Predictions of a model fitted to DFT for materials that may not exist (not calculations):

[ML-r2SCAN+rVV10] glassy GeSiTeSe (atomic ratio Ge:Si:Te:Se = 18:21:57:4) (remark: a learned potential made the glass): elastic modulus = 19.8 GPa